A fitted model's guesses for materials that may not exist (not calculations)

- InZr on a-HfO2: ML-r2SCAN (remark: a learned potential made the glass) unrelaxed work of separation 1.68 J/m²
- VRh2B (Fm-3m, #225): ML-r2SCAN formation energy -0.37 eV per atom
- MgI2(0001) [P-3m1]/ThO2(111) [Fm-3m] heterostructure, fit 2: ML-r2SCAN+rVV10 with HSE06 band edges valence offset (film less substrate) -0.05 eV
- InAlSb (31.25% In)/MgSeTe (68.75% Te) heterostructure (substrate: In0.75Al0.25Sb(110)): ML-HSE06+SOC (remark: this method failed a lab check) hole barrier from the first layer into the second 1.44 eV
- La4CPdS2 (Cmcm, #63): ML-r2SCAN+rVV10 estimated band gap 0.00 eV
- Tl2MgGeSe4 (C2/c, #15): ML-HSE06 estimated band gap 1.52 eV
- silicon scandium yttrium oxide glass (Sc/(Si+Sc+Y) = 0.37, Y/(Si+Sc+Y) = 0.05): ML-r2SCAN (remark: a learned potential made the glass) estimated gap with tail states 4.35 eV
- Li2WSiN4 (I-42m), (102) surface, from the bulk band edges: ML-r2SCAN ionization potential 5.64 eV
- Ru2Si on GaAs(110): ML-r2SCAN interface energy 1.00 J/m²
- ordered ZnSi0.6Sn0.4As2 (C2/c, #15): ML-r2SCAN, quasi-harmonic to first order mean linear thermal expansion at 300 K by r2SCAN 6.7 10⁻⁶/K
- Ni3P(110) [I-4]/ZnGeO3(0001) [R-3] stack: ML-r2SCAN+rVV10 with HSE06 band edges (remark: this method failed a lab check) electron barrier 1.21 eV
- CdSe/AlP on InAs(001): ML-HSE06+SOC (remark: this method failed a lab check) electron barrier from the first layer into the second 0.36 eV
- AcTi2AgO4 (R-3m, #166): ML-PBEsol resistivity at 300 K 39.7 μΩ cm
- BaNb7O9(001) [P4/mmm] on RbI(100) [Fm-3m]: ML-r2SCAN+rVV10 (remark: this method failed a lab check) work of separation 0.42 J/m²
- Sc16Ni12Te3Pd4Se (P4/nmm), (001) surface: ML-r2SCAN adsorption energy of H by r2SCAN 0.25 eV
- (010) ScZr3C4 surface (P2/c, #13): ML-r2SCAN surface energy 1.83 J/m²